Machine-learning estimates for materials that may not exist:

With ML-r2SCAN, we obtain for a single niobium impurity atom in fcc Rh a ΔH_sol (elemental solute reference) of -2.01 eV.
Calculations on a neutral missing arsenic atom in orthorhombic CaAlAs2 (space group Cmcm) (under arsenic-rich conditions) with ML-r2SCAN yield a defect formation energy of 0.98 eV.